Predictions of a model fitted to DFT for known or invented materials (not calculations).

Compound & Functional & Remark & Result \\
\hline
Pnma SrV2O6(100) on P21/c NdPO4(001) & ML-r²SCAN+rVV10 with HSE06 band edges & 4f levels left out & valence band step from NdPO$_4$ to SrV$_2$O$_6$ -1.87 eV \\
Fm$\bar{3}$m BaF$_2$(110) deposited on I4/mmm Ca$_4$As$_2$O(101) & ML-r²SCAN+rVV10 with HSE06 band edges & - & valence band step from Ca$_4$As$_2$O to BaF$_2$ -6.25 eV \\
Pnma GdScO$_3$(110) deposited on P6$_3$/m Ca$_5$P$_3$O$_{12}$F(11$\bar{2}$0) & ML-r²SCAN+rVV10 with HSE06 band edges & 4f levels left out & valence band step from Ca$_5$P$_3$O$_{12}$F to GdScO$_3$ 1.27 eV \\
I$\bar{4}$2d CdSnP$_2$(110) deposited on P$\bar{4}$m2 AlInP$_2$(100) [zincblende (110)] & ML-r²SCAN+rVV10 with HSE06 band edges & - & valence band step from AlInP$_2$ to CdSnP$_2$ 0.25 eV \\
Fm$\bar{3}$m ThO$_2$(110) deposited on I4/m Ga$_2$Te$_5$(100) & ML-r²SCAN+rVV10 with HSE06 band edges & - & valence band step from Ga$_2$Te$_5$ to ThO$_2$ -0.16 eV \\
R$\bar{3}$m SnSb$_2$Te$_4$(0001) deposited on P6$_3$/mmc WS$_2$(0001) & ML-r²SCAN+rVV10 with HSE06 band edges & - & valence band step from WS$_2$ to SnSb$_2$Te$_4$ 0.68 eV \\
Ibam Na$_3$AgO$_2$(011) deposited on F$\bar{4}$3m ZnTe(110), fit 2 & ML-r²SCAN+rVV10 with HSE06 band edges & - & valence band step from ZnTe to Na$_3$AgO$_2$ -0.11 eV \\
F$\bar{4}$3m ZnS(110) deposited on P4$_1$2$_1$2 SiO$_2$(100), fit 3 & ML-r²SCAN+rVV10 with HSE06 band edges & - & valence band step from SiO$_2$ to ZnS 2.15 eV \\